Estimates, from a fitted model

Columns: ML-estimated highest zone-centre phonon frequency [THz]; ML-estimated volume per atom V₀ [Å³]; ML-estimated thermal expansion coefficient α [ppm/°C]
CoTl2O4 [P-3m1, no. 164] | 18.1 13.45 9
K2LiMnC6N6 | 63.5 17.12 21
SmAsS4 | 13.2 23.9 12
Sr7Sb10O18F8 | 21.4 17.07 16
As0.89P0.11 | 10.9 22.1 17
K2WH6 | 56.2 14.31 34
Li2N2O4 | 41.3 11.09 34
Ni2AsHO5 | 61.1 10.64 10
Y6Co4Si2Mo6O29 | 26.7 11.65 8
AsTeSF11 [P21/c] | 27.0 15.71 29
ZnFe2(CO3)4 | 47.8 10.63 10
LiCs3(MoO3)2 | 25.5 19.17 21
Zr3GeC | 16.0 17.23 8.0
LiBr0.7Cl0.3 | 6.35 19.87 47
Y2FePbO6 | 18.7 12.93 10
Sr3NiTa2O9 [P63/mmc] | 25.9 12.69 10